GaMn4O8Zn (P1) / ML-r²SCAN+U / Poisson's coefficient ν 0.346
AuBi2Ca2Cu (P-6m2) / ML-DFT (r2SCAN) / Poisson's coefficient ν 0.268
Pb3Se8V2 (R-3m) / ML-r²SCAN+rVV10 / Poisson's coefficient ν 0.331
As2CrW (P-3m1) / ML-DFT (r2SCAN) / Poisson's coefficient ν 0.230
V2CoAl3 (P63/mmc) / ML-DFT (r2SCAN) / Poisson's coefficient ν 0.200
AgAlCr4Se8 (F-43m) / ML-DFT (r2SCAN) / Poisson's coefficient ν 0.325
Cu11Er2Ga6 (R-3m) / ML-DFT (r2SCAN) / Poisson's coefficient ν 0.313
O6SiVY (P-1) / ML-r²SCAN+U / Poisson's coefficient ν 0.307
AgFSeSr (Pmn21) / ML-DFT (r2SCAN) / Poisson's coefficient ν 0.318
Al3CoFe (P3m1) / ML-DFT (r2SCAN) / Poisson's coefficient ν 0.231
Cr8Cu2Fe2Ga3STe18 (P-1) / ML-DFT (r2SCAN) / Poisson's coefficient ν 0.276
Ca3Fe2O8Ti (Ama2) / ML-r²SCAN+U / Poisson's coefficient ν 0.286
Co3GeSc2 (P63/mmc) / ML-DFT (r2SCAN) / Poisson's coefficient ν 0.289
In3Sc2YZn2 (Amm2) / ML-DFT (r2SCAN) / Poisson's coefficient ν 0.255
Cu2GePd6 (P-62m) / ML-DFT (r2SCAN) / Poisson's coefficient ν 0.389
AgBBe2O4 (I-42m) / ML-DFT (r2SCAN) / Poisson's coefficient ν 0.289
CrMo2V3 (Cmmm) / ML-DFT (r2SCAN) / Poisson's coefficient ν 0.322
MgNiSi (Pnma) / ML-DFT (r2SCAN) / Poisson's coefficient ν 0.285
Ba3Mg4PbRu4 (I4/mmm) / ML-DFT (r2SCAN) / Poisson's coefficient ν 0.267
HgSe2Zn (Cm) / ML-r²SCAN+rVV10 / Poisson's coefficient ν 0.352
Ge2O8S2 (P21/c) / ML-DFT (r2SCAN) / Poisson's coefficient ν 0.227
HfZrIn4 (P4/mmm) / ML-DFT (r2SCAN) / Poisson's coefficient ν 0.278
AlSbSr (Imma) / ML-DFT (r2SCAN) / Poisson's coefficient ν 0.223
AlNi5 (P-62m) / ML-DFT (r2SCAN) / Poisson's coefficient ν 0.320
RbNiH9C2O10 (P-1) / ML-r²SCAN+U / Poisson's coefficient ν 0.309
Ce6AsN4 (Cmcm) / ML-DFT (r2SCAN) / Poisson's coefficient ν 0.253
CaGa8Ni4 (I4/mmm) / ML-DFT (r2SCAN) / Poisson's coefficient ν 0.264
Al4CuIn3Y3Zr6 (P-42m) / ML-DFT (r2SCAN) / Poisson's coefficient ν 0.281
IrY8Zn2 (C2/m) / ML-DFT (r2SCAN) / Poisson's coefficient ν 0.322
Pd13Zn3 (Amm2) / ML-DFT (r2SCAN) / Poisson's coefficient ν 0.375
Sn6GeAs7 (R-3) / ML-DFT (r2SCAN) / Poisson's coefficient ν 0.257
Ta2W2C3 (C2/m) / ML-DFT (r2SCAN) / Poisson's coefficient ν 0.276